Rough figures, taken from calculations and perturbed at random.

Approximate r²SCAN | H interstitial migration in zinc-blende boron monoarsenide (-1 charge state) | E_mig for 3D diffusion | 0.72 eV
Checked the approximate r²SCAN migration barrier in the (0 0 1) plane for diffusion of Zn-site Si via Zn vacancies in wurtzite zinc(II) oxide (neutral) and got 2.7 eV.
With the approximate dielectric-dependent hybrid + SOC functional, the valence band step from Ba₀.₅Ca₀.₅HfO₃ to BaTiO₃ for the junction between BaTiO₃ and Ca₀.₅Ba₀.₅HfO₃, coherently strained to (001)-oriented Ba₀.₅Ca₀.₅HfO₃ works out to about 0.65 eV.
The entry for the F-Nb pair (Fᵢ–Nb_{Hf}) in monoclinic hafnium dioxide (P2₁/c) (remark: Nb_Hf–F_i can rearrange into a lower defect; F_i can rearrange into a lower defect) records the approximate r²SCAN binding energy ((Nb_{Hf}–Fᵢ)⁻ formed from Nb_{Hf}⁰ + Fᵢ⁻, positive means attraction) as 0.01 eV.
Turning to the P-As pair (P_{Si}–As_{Si}) in 4H-carborundum, the approximate HSE transition level ε(2+/0) measured down from the CBM amounts to about 0.26 eV.
Based on approximate r²SCAN+rVV10 with HSE06 band edges, the valence band step from AgCoO₂ to RuAs₂ for a film of RuAs₂(010) on AgCoO₂(101̄4) is estimated at 0.2 eV.
Approximate r²SCAN+rVV10 with HSE06 band edges valence band step from Ge to TlSe for a film of TlSe(100) on Ge(111): -1.04 eV.
Evaluating the acceptor ionization energy (0/−) for the Zr-La pair (Zr_{Hf}–La_{Hf}) in m-hafnium dioxide with approximate PBE0 gives 1.34 eV.
Approximate HSE puts the acceptor ionization energy (0/−) for the Li-B pair (Li_{Mg}–B_{Mg}) in MgO (magnesia) (Fm3̄m) at about 6.32 eV.
The approximate r²SCAN+rVV10 with HSE06 band edges result for the valence band step from Ba₃Nb₂O₈ to LaCuOSe of a film of LaCuOSe(102) on Ba₃Nb₂O₈(011̄2) is about 3.09 eV.
